ZrSc4Mn10Cr (Pbam) | ML-r²SCAN | reflectance (650 nm) 53.7 %
Mn3Rh intermetallic (P63/mmc) | ML-r²SCAN | longitudinal sound speed 4.90 km/s
Ba6Ag5Al (Cmmm) | ML-r²SCAN | lowest plasmon 8.0 eV
Hf6Mn4Co5AgO24 (P-1) | ML-r²SCAN+U and HSE06 | electronic polarisability 55.0 Å³ per formula unit
In2SnF6 (indium tin fluoride) (Fm-3m) | ML-r²SCAN shifted to the HSE06 gap | refractive index at long wavelengths 1.74
CaLaNi8Ag4Au8 (R3m) | ML-r²SCAN | reflectance (550 nm) 56.2 %
TiNbAuFe intermetallic (Pmmm) | ML-r²SCAN | reflectance (650 nm) 57.3 %
TiY2Pt9 intermetallic (P4/mmm) | ML-r²SCAN | volume 16.4 Å³/atom